At the ML-r2SCAN+rVV10 level, the tetragonal Cl1 H1 Pb1 S1 (112) surface (I-42d, tetragonal) shows a valence band maximum below the vacuum level of 6.0 eV.

At the ML-r2SCAN+rVV10 level, the hexagonal Cr3 F3 O6 W1 (10-10) surface (P6_3/m, hexagonal) shows a valence band maximum below the vacuum level of 6.4 eV.

At the ML-r2SCAN+U level, the (101) surface of NiSn3(PO4)4 (Pm) shows a valence band maximum below the vacuum level of 6.9 eV.

According to ML-r2SCAN+rVV10, the triclinic Ga1 Na3 O4 (1-10) surface (P-1, triclinic) has a valence band maximum below the vacuum level of 4.0 eV.

At the ML-r2SCAN meta-GGA level, the monoclinic Ni1 S5 Zn4 (11-1) surface (C2, monoclinic) shows a valence band maximum below the vacuum level of 5.9 eV.

At the ML-r2SCAN+rVV10 level, the orthorhombic Ba5 O2 Sb2 (100) surface (Ima2, orthorhombic) shows a valence band maximum below the vacuum level of 2.1 eV.

At the ML-r2SCAN+rVV10 level, the tetragonal Ga2 Ge1 O1 (110) surface (I-42d, tetragonal) shows a valence band maximum below the vacuum level of 4.9 eV.

According to ML-r2SCAN meta-GGA, the (102) surface of PrBO3 (Pnma) (remark: 4f levels left out) has a valence band maximum below the vacuum level of 5.6 eV.